{"compound": "BaSmNb2O3N3", "space_group": "R3", "system": "(01-12) surface plane", "method": "ML-DFT-r2SCAN", "surface energy γ [J/m2]": 1.27}